## Y4Cr3Bi2C4 (Fmmm)
ML-DFT (r2SCAN) results
absorptive part ε2 of the interband dielectric function averaged from 800 to 2500 nm: 20.2

## trigonal Na2BaCoTa2O8 (P-3)
ML-r²SCAN+U results
estimated volume deformation potential of the minimum direct band gap: 2.85 eV

## GdScO3 (100) with a CoSi2 (110) overlayer, lattice match 2
ML-r²SCAN+rVV10 results
shortest interfacial contact distance: 1.75 Å

## trigonal AcCoTcO6 (P312), 300 K
ML-r²SCAN+U results
90% thermal conductivity accumulation frequency: 209 cm-1